Estimates, from a fitted model

Columns: ML-estimated forbidden gap [eV]; ML-estimated Debye temperature [K]
MnAg2SnSe4 | 1.3 170
Nd0.3La0.7V2BiO8 | 2.7 330
SmAgSiS4 | 2.9 260
Na2SmSe4 | 1.7 210
S0.85O0.15 | 2.7 190
K2NaYBr6 | 5.2 160
LiInTe1.92Se0.08 | 1.8 180
AsHgKSe3 | 1.9 140
potassium tetraiodopalladate (K2PdI4) | 1.3 120
Cs2Sn0.96In0.04I5.95 | 1.2 98
In4P2SeO12 | 4.1 360
CuI0.97Cl0.03 | 3.0 170
Fe2Ge0.1Si0.9O4 | 3.2 510
TaInPd | 0.53 270
SmSc0.85B0.15O3 | 5.5 510
Zn2Si5N8 | 4.7 810
NaAl(CO3)2 | 6.7 620
K3Bi3As4Se3S9 | 1.4 180
KEu0.99Ba0.01PSe4 (P21/m, no. 11) | 1.9 160
BaSb2Bi2Rh4O15 | 1.3 400
Pr4Ba3Ge3Cu8O20 | 2.1 360
MnSe0.59S0.41 | 2.8 230
LaV6Ag9O21 | 2.3 260
BiTe0.4Se0.6Br | 0.9 140
Y4Ti(SO)4 | 1.0 380
Ca0.85Ag0.15F2 | 4.6 450
CdAgBO3 | 2.8 290
MnIn2SnSe5 | 1.2 190
In4Te2.4S0.6 | 0.51 170
SmCl0.9H0.1O | 4.9 310
Rb2Au(IO3)5 | 2.6 200
Y(InS2)3 | 1.3 280